amorphous ZrO2-Y2O3 (29.9 mol% Y2O3, balance ZrO2) by ML-r2SCAN with HSE06's shift (remark: a learned potential made the glass; this method failed a lab check) -> predicted Tauc gap energy E_T 5.2 eV